Neural-network predictions for known or invented materials (not first-principles results)

- B4PdY2 (R-3m): ML-r2SCAN meta-GGA bare intraband plasma frequency ħω_p 3.3 eV
- Ag3Ir2Zn3 (P-62m): ML-r2SCAN meta-GGA bare intraband plasma frequency ħω_p 5.1 eV
- Cu2MnAl3 (R-3m): ML-r2SCAN meta-GGA bare intraband plasma frequency ħω_p 3.9 eV
- AcZr5Sn3Ru4Rh (P-4m2): ML-r2SCAN meta-GGA bare intraband plasma frequency ħω_p 2.5 eV
- SrFe2GeSi (I4mm): ML-r2SCAN meta-GGA bare intraband plasma frequency ħω_p 2.1 eV
- CuPdZr6 (P-1): ML-r2SCAN meta-GGA bare intraband plasma frequency ħω_p 2.8 eV
- GaTiS2 (P3m1): ML-r²SCAN+rVV10 bare intraband plasma frequency ħω_p 3.6 eV
- Ti4Nb4Zn (I4/mmm): ML-r2SCAN meta-GGA bare intraband plasma frequency ħω_p 3.6 eV
- V3Si2Sn6Ir2Rh3 (P4/nmm): ML-r2SCAN meta-GGA bare intraband plasma frequency ħω_p 2.4 eV
- Nb3V4Cu4Te14 (R3): ML-r2SCAN meta-GGA bare intraband plasma frequency ħω_p 1.1 eV
- Y6InSn2Te3 (C2/m): ML-r²SCAN+rVV10 bare intraband plasma frequency ħω_p 2.4 eV
- Y3CuNi (P2_1/m): ML-r2SCAN meta-GGA bare intraband plasma frequency ħω_p 2.3 eV
- Sr2YAg9 (R-3m): ML-r2SCAN meta-GGA bare intraband plasma frequency ħω_p 4.1 eV
- HfY3Pt2C2 (P3m1): ML-r2SCAN meta-GGA bare intraband plasma frequency ħω_p 2.9 eV
- Si2Pt2Pb (P4/mbm): ML-r2SCAN meta-GGA bare intraband plasma frequency ħω_p 5.3 eV
- La2Cu4Ge3Sr (P-3m1): ML-r2SCAN meta-GGA bare intraband plasma frequency ħω_p 3.4 eV